A fitted model's guesses for possibly hypothetical materials (not calculations):

a (100)-oriented Y5Ir4Si10 surface [No. 127] was studied in ML-DFT (r2SCAN), where its surface energy equals 1.63 J/m².
Within ML-DFT (r2SCAN), a (310)-oriented Y4TiAs5 surface [No. 87] is found to have a surface energy of 0.68 J/m².